## Cu2HgGeS4 (space group I-42m), Cu migration by the interstitial mechanism, charge: 1, path: the easiest
ML-HSE06 on a learned potential's paths results
activation barrier for hopping: 0.26 eV

## Mg5NpN5 (space group C2/m, #12)
ML-DFT-r2SCAN results
effective hole mass: 2.33 m_0